Surrogate-model predictions

Compound & Theory & Remark & Result \\
\hline
I4/mcm TiSb2(112) on Pnnm FeP2(010) & ML-predicted r2SCAN+rVV10 & this method failed a lab check: work of separation & work of interfacial separation 1.99 J/m^2 \\
fcc Cu(111) grown on cubic KCl(100) & ML-predicted r2SCAN+rVV10 & this method failed a lab check: work of separation & work of interfacial separation 0.34 J/m^2 \\
Cmcm BaPd(010) on Im-3m Ta(100) & ML-predicted r2SCAN+rVV10 & - & work of interfacial separation 2.01 J/m^2 \\
Pd(001) on La2SiO5(−101) (X1 oxyorthosilicate structure) & ML-predicted r2SCAN+rVV10 & this method failed a lab check: a work of adhesion's change between two substrates & work of separation (WoS) 1.17 J/m^2 \\
rhombohedral AlF$_{3}$(0001) grown on orthorhombic ScAlN$_{2}$(010) [wurtzite (10-10)] & ML-predicted r2SCAN+rVV10 & - & work of interfacial separation 1.95 J/m^2 \\
orthorhombic Mg$_{2}$SiO$_{4}$(010) grown on tetragonal SrMoO$_{4}$(101) & ML-predicted r2SCAN+rVV10 & - & work of interfacial separation 1.11 J/m^2 \\
tetragonal CoPt(001) grown on hexagonal VB$_{2}$(10$\bar{1}$1) & ML-predicted r2SCAN+rVV10 & - & work of interfacial separation 4.73 J/m^2 \\
cubic CoSi$_{2}$(110) grown on rhombohedral CaPtF$_{6}$(01$\bar{1}$2) & ML-predicted r2SCAN+rVV10 & this method failed a lab check: work of separation & work of interfacial separation 1.46 J/m^2 \\
V(110) in contact with graphite-structured C(0001) & ML-predicted r2SCAN+rVV10 & this method failed its lab check & work of separation (WoS) 1.75 J/m^2 \\
trigonal Sm$_{2}$O$_{2}$Se(01$\bar{1}$1) grown on monoclinic As$_{2}$Te$_{3}$(001) & ML-predicted r2SCAN+rVV10 & - & work of interfacial separation 0.37 J/m^2 \\
C15 YNi$_{2}$(100) grown on cubic NbC(100) & ML-predicted r2SCAN+rVV10 & - & work of interfacial separation 2.9 J/m^2 \\
hexagonal SrPd$_{5}$(10$\bar{1}$0) grown on rhombohedral MgB$_{9}$N(10$\bar{1}$1) & ML-predicted r2SCAN+rVV10 & this method failed a lab check: work of separation & work of interfacial separation 3.47 J/m^2 \\
Pm-3m YMg(100) on Cmc21 HfGeTe4(010) & ML-predicted r2SCAN+rVV10 & this method failed a lab check: work of separation & work of interfacial separation 2.48 J/m^2 \\
bcc Ta(110) grown on δ-Ni$_{2}$Si(100) & ML-predicted r2SCAN+rVV10 & - & work of interfacial separation 4.5 J/m^2 \\
I4/mmm TaNi2(001) on Pnnm CuSe2(001) & ML-predicted r2SCAN+rVV10 & - & work of interfacial separation 3.13 J/m^2 \\
Fm-3m Ir(111) on R-3m B13C2(01-15) & ML-predicted r2SCAN+rVV10 & - & work of interfacial separation 4.53 J/m^2 \\
413 MAX phase AlTi$_{4}$N$_{3}$(0001) grown on orthorhombic CaSO$_{4}$(001) & ML-predicted r2SCAN+rVV10 & this method failed a lab check: work of separation & work of interfacial separation 0.83 J/m^2 \\
Fd-3m ZrW2(111) on P-6m2 MoP(0001) & ML-predicted r2SCAN+rVV10 & - & work of interfacial separation 6.58 J/m^2 \\
CuAu(101) in contact with polar orthorhombic hafnia-structured HfO$_{2}$(100) & ML-predicted r2SCAN+rVV10 & this method failed a lab check: a work of adhesion's change between two substrates & work of separation (WoS) 0.9 J/m^2 \\
MAX-phase V$_{2}$GaC(0001) grown on cubic Ca(111) & ML-predicted r2SCAN+rVV10 & - & work of interfacial separation 2.3 J/m^2 \\
tetragonal TaO$_{2}$(110) grown on tetragonal Mn$_{2}$Au(110) & ML-predicted r2SCAN+rVV10 & - & work of interfacial separation 1.61 J/m^2 \\
cubic VN(100) grown on cementite-type Cr$_{3}$C(001) & ML-predicted r2SCAN+rVV10 & - & work of interfacial separation 4.02 J/m^2 \\
Pm-3m YB6(111) on Ima2 Ca2Al2O5(010) & ML-predicted r2SCAN+rVV10 & this method failed a lab check: work of separation & work of interfacial separation 1.45 J/m^2 \\
monoclinic Pd$_{5}$B$_{2}$(100) grown on rhombohedral RhF$_{3}$(01$\bar{1}$2) & ML-predicted r2SCAN+rVV10 & this method failed a lab check: work of separation & work of interfacial separation 1.9 J/m^2 \\
orthorhombic InPO$_{4}$(010) grown on tetragonal NaMgAs(101) & ML-predicted r2SCAN+rVV10 & - & work of interfacial separation 0.96 J/m^2 \\
Ca(001) in contact with corundum-structured Ga$_{2}$O$_{3}$(0001) & ML-predicted r2SCAN+rVV10 & this method failed a lab check: a work of adhesion's change between two substrates & work of separation (WoS) 2.65 J/m^2 \\
trigonal Ag$_{2}$F(10$\bar{1}$0) grown on cubic AlAs(100) & ML-predicted r2SCAN+rVV10 & this method failed a lab check: work of separation & work of interfacial separation 2.7 J/m^2 \\
bcc Mo(111) grown on MAX-phase Ti$_{2}$GaN(0001) & ML-predicted r2SCAN+rVV10 & - & work of interfacial separation 4.4 J/m^2 \\
rhombohedral BiI$_{3}$(0001) grown on trigonal SnS$_{2}$(0001) & ML-predicted r2SCAN+rVV10 & - & work of interfacial separation 0.19 J/m^2 \\
bcc Ta(100) grown on monoclinic MgMoO$_{4}$(110) & ML-predicted r2SCAN+rVV10 & this method failed a lab check: work of separation & work of interfacial separation 2.35 J/m^2 \\
I41md TaP(001) on Fm-3m Fe3Si(100) & ML-predicted r2SCAN+rVV10 & - & work of interfacial separation 4.94 J/m^2 \\
I4/mmm TaNi2(112) on I4/mmm MoSi2(001) & ML-predicted r2SCAN+rVV10 & - & work of interfacial separation 4.97 J/m^2 \\